# Properties predicted by machine learning for real and hypothetical materials (not simulated directly)

## amorphous Ge42Se58
ML-r2SCAN+D3 results
remark: a learned potential made the glass
form. energy: -0.2 eV/atom

## P-3m1 Ge2Sb2Te5(0001)/P6_3/mmc Ti(0001)
ML-r2SCAN+rVV10 results
remark: this method failed a lab check
interfacial work of separation: 2.2 J/m^2

## DyRh3B2 (11-21) (P6/mmm)
ML-r2SCAN results
surface energy σ: 1.9 J/m^2

## amorphous Se47Si23Te30
ML-r2SCAN results
remark: a learned potential made the glass
static dielectric constant: 9

## Al0.5Ga0.5As0.1875Sb0.8125/In0.8125Al0.1875As on GaSb(001)
ML-HSE06+SOC results
remark: this method failed a lab check
valence-band edge of Al0.5Ga0.5As0.1875Sb0.8125 above that of In0.8125Al0.1875As: 0.4 eV

## LiGeO2F (P21/m), (001) surface
ML-r2SCAN+rVV10 results
surface energy σ: 0.6 J/m^2

## Zr2WTe4 (Cm)
ML-r2SCAN results
estimated electronic band gap: 0.0 eV

## Tl2PrBr5 (Pnma), at 300 K
ML-r2SCAN+rVV10 results
lattice thermal conductivity κ_pure of isotopically pure material: 0.4 W/m·K

## Ba4LiCuO6 (Cmcm)
ML-r2SCAN results
incompressibility: 78 GPa

## interface of Ca0.5Pb0.5Hf0.5Ti0.5O3 with NaNbO3 (substrate: AgNbO3(001))
an ML model of a dielectric-dependent hybrid+SOC results
remark: this method failed a lab check
conduction-band edge of NaNbO3 above that of Ca0.5Pb0.5Hf0.5Ti0.5O3: -1.1 eV

## Sr5Mg2Sb10RuAu6 (113) (P-4m2)
ML-r2SCAN+rVV10 results
surface energy σ: 0.7 J/m^2

## lithium aluminium oxide (I-42d)
ML-r2SCAN, quasi-harmonic to first order results
r²SCAN orientation-averaged coefficient of linear thermal expansion at 300 K: 9 10⁻⁶/K

## U3FeRu2O12 (P2/c)
ML-r2SCAN+U and HSE06 results
static dielectric constant ε0: 22

## P4_2/nmc ZrO2(001)/P-3m1 Hf2N2S(01-11), coincidence cell 2
ML-r2SCAN+rVV10 results
remark: this method failed a lab check
interfacial work of separation: 1.8 J/m^2

## ordered In0.5Al0.5Sb (I-42d), Ag_In center
ML-r2SCAN+rVV10 with HSE06 band edges results
remark: further charges may be stable
transition level ε(+/0) measured from the VBM: 0.0 eV

## crystalline YZrN2/amorphous HfSiO4
ML-r2SCAN results
remark: a learned potential made the glass; this method failed a lab check
Φm,eff: 3.6 eV